# Output of a DFT surrogate for materials that may not exist (not simulated directly)

With ML-HSE06 + SOC, we obtain for Hg0.6875Cd0.3125Te/Cd0.625Mg0.375Se0.0625Te0.9375 on CdTe(001) (remark: this method failed a lab check) a VBO (Hg0.6875Cd0.3125Te relative to Cd0.625Mg0.375Se0.0625Te0.9375) of 0.56 eV.
With ML-r²SCAN, we obtain for W40Ni36Y19B5 glass (remark: a learned potential made the glass; the modulus is about 15% above a fully relaxed glass's) an elastic modulus of 111 GPa.
With ML-GGA-PBEsol, we obtain for the (010) surface of orthorhombic Hf4N6Sr (Cmcm) a valence band maximum below the vacuum level of 3.23 eV.
Calculations on the (10-10) surface of CsTeP (P63mc) with ML-r²SCAN yield a surface energy σ of 0.12 J/m2.
Calculations on the SiGe (Ge content 84.375%)/SiGe (Ge content 96.875%) heterojunction, strained to Si (110) with ML-HSE06 + SOC (remark: this method failed a lab check) yield a CBO (Si0.03125Ge0.96875 relative to Si0.15625Ge0.84375) of 0.02 eV.
With ML-OFR2, we obtain for tetragonal RhS (P4/mmm) an estimated energy gap of 0.00 eV.
Calculations on a neutral missing Mn atom (VMn) in monoclinic InMnMoO4 (P2/m) (Mn-rich limit) with ML-r²SCAN+U yield an E_form of 2.50 eV.
Calculations on a native Zr interstitial (Zr_i) in orthorhombic BaO5Zr2 (Cmmm) (at the chemical potential limit most favorable to the defect) with ML-r²SCAN with HSE06 band edges (remark: further charges may be stable) yield an E_form (EF at midgap) of -2.45 eV.
With ML-r²SCAN+rVV10, we obtain for Co and Ir on each other's sites in Ge8Co3IrPt4 (P2/m) (charge: 0) a close anti-site pair energy of -0.02 eV.
With ML-r²SCAN+U+rVV10, we obtain for monoclinic F4NiSn (C2/c) an effective mass of electrons of 1.51 m_e.
With ML-r²SCAN, we obtain for a-ZrO2 with a largely disordered Zr3Rh metal gate, with 2 interfacial O atoms per nm² (remark: a learned potential made the glass) a W_sep (unrelaxed) of 4.32 J/m2.
With ML-r²SCAN, we obtain for SmY3O6 (C2) a low-frequency dielectric constant of 13.0.
Calculations on monoclinic Al2Co8Zr (C2/m) with ML-r²SCAN yield a Drude plasma energy ħΩ_p of 3.68 eV.
With ML-r²SCAN+rVV10, we obtain for a Bi(0001) contact to single-layer BiOCl a Wad (unrelaxed) of 0.26 J/m2.
With ML-r²SCAN+rVV10, we obtain for amorphous Si0.61Te0.39O1.769N0.154 (remark: a learned potential made the glass) an elastic modulus of 59 GPa.
Calculations on the (010) surface of monoclinic Rh3SrZn9 (C2/m) with ML-RPBE yield a N adsorption energy (RPBE) of 0.44 eV.
With ML-r²SCAN, we obtain for monoclinic AlBiO16Sn6 (Cm) (temperature: 300) a κL (avg., isotopically pure, 300 K, r2SCAN-BTE) of 17.8 W/(m·K).
With ML-r²SCAN, we obtain for a-ZrO2 with a NiTa metal gate, with 7 interfacial O atoms per nm² (remark: a learned potential made the glass) a W_sep (unrelaxed) of 3.00 J/m2.
With ML-r²SCAN+rVV10, we obtain for P42/mnm MgF2(101) on I4/mcm BaTe2(112) (remark: this method failed a lab check) an ideal work of separation (W_sep) of 0.59 J/m2.
Calculations on the (010) surface of orthorhombic Sb4Se5Te (Pmn2_1) with ML-r²SCAN+D4 yield a surface energy σ of 0.18 J/m2.
With ML-r²SCAN, we obtain for Sr2V2O7 (Cmc21) a high-frequency dielectric constant of 4.73.
Calculations on the (001) surface of orthorhombic SSe7Si35Sn5 (Cmcm) with ML-r²SCAN yield a valence band maximum below the vacuum level of 4.60 eV.
With ML-r²SCAN, we obtain for Ti3FeIn2Al3 (P-62m) an E_form of -0.26 eV atom⁻¹.
With ML-r²SCAN, we obtain for a VSb2 contact on AlGaSb2(001) a specific interface energy γi of 0.80 J/m2.